Task: estimate the ML-r2SCAN meta-GGA result for amorphous Sb84La16 oxide (remark: a learned potential made the glass).
Answer: predicted band gap including tail states 2.59 eV

Q: What does ML-r2SCAN meta-GGA give for silicon yttrium scandium oxynitride glass (Si0.44Y0.31Sc0.25O0.989N0.487) (remark: a learned potential made the glass)?
A: The predicted band gap including tail states is 3.30 eV.